Estimated by a model fitted to DFT

We ran ML-HSE06 on N on O's site next to Re on Hf's site in monoclinic HfO2 (remark: shallow levels aren't counted) and found that its -2/-3 level, VBM-referenced is 5.47 eV.